Q: What does ML-DFT-r2SCAN give for the (010) facet of CaCuPt₂O₆ (Cmmm, orthorhombic)?
A: The surface energy is 1.51 J/m2.

Task: estimate the ML-DFT-r2SCAN result for the (310) facet of Mg₂Ir₅SiB₂ (P4/mbm, tetragonal).
Answer: surface energy 2.22 J/m2

Q: What does ML-r2SCAN+rVV10 give for the (132) surface of La2SrSe4 (Cmmm)?
A: The surface energy is 0.53 J/m2.

Q: What does ML-DFT-r2SCAN give for the (100) facet of Zn₄HfN₄ (I2₁3, cubic)?
A: The surface energy is 1.33 J/m2.